# Learned estimates of DFT results for materials that may not exist (not calculations)

Sr2Pr2TiSb2O12 (space group Imma, #74) / ML-DFT (r2SCAN) (remark: without LO-TO splitting) / highest phonon wavenumber at q = 0 (without LO–TO splitting): 790 cm⁻¹
Cd0.625Zn0.375Se/Al0.4375Ga0.5625As0.25Sb0.75 interface, coherently strained to (001)-oriented InP / ML-HSE06 + SOC (remark: this method failed a lab check) / conduction band offset (Al0.4375Ga0.5625As0.25Sb0.75 relative to Zn0.375Cd0.625Se): 0.93 eV
glassy Ta0.52P0.34Ge0.14O2.43 / ML-DFT (r2SCAN) (remark: a learned potential made the glass) / dielectric constant κ (static): 11.1
Fm-3m NbN(100) on Fm-3m KF(100), fit 2 / ML-r²SCAN+rVV10 (remark: this method failed a lab check) / ideal work of separation (W_sep): 0.42 J m-2
ScTi2W2NiCu3 (space group I4mm, #107) / ML-DFT (r2SCAN) / shear modulus: 67 GPa
BaAlIn5Se9 (space group I-4) / ML-DFT (r2SCAN) / electron effective mass: 0.46 m_e
PbBi30WSe40S8 (space group P1, #1) / ML-hybrid DFT (HSE06) / estimated band-gap energy: 0.63 eV
Y7InPd2O3 (space group P-1), (001) surface / ML-DFT (r2SCAN) / specific surface energy: 1.06 J m-2
HfZr4MnSi4 (space group P21/c), (110) surface / ML-DFT (r2SCAN) / adsorption energy of H2O calculated with the r²SCAN functional: -1.21 eV
MAX-phase Ti2GaN(0001) deposited on TiSi2(010) (Fddd) / ML-r²SCAN+rVV10 (remark: this method failed a lab check) / ideal work of separation (W_sep): 4.26 J m-2
Ca3Sr2Ge2N6 (space group C2/c, #15), at a temperature of 300 K / ML-DFT (r2SCAN) / isotopically pure κph: 1.80 W m-1 K-1
FeTi3 (space group Pm-3m, #221), (111) slab / ML-DFT (r2SCAN) / adsorption energy of NH3 calculated with the r²SCAN functional: -1.25 eV
Zn2CuPb3F18 (space group Cmcm, #63) / ML-hybrid DFT (HSE06) / ion-clamped dielectric constant: 2.48
Li10ReSb3O16 (space group P-6m2, #187), Li vacancy diffusion, ion charge: 1, path: the easiest / ML-r²SCAN on a learned potential's paths / migration barrier: 0.58 eV
Y8Pd3S4Se (space group R-3m, #166) / ML-r²SCAN+rVV10 / E_form: -1.69 eV atom⁻¹
monolayer antimonene on NiSi2(111) / ML-r²SCAN+rVV10 with HSE06 band edges (remark: this method failed a lab check) / n-type barrier height: 0.89 eV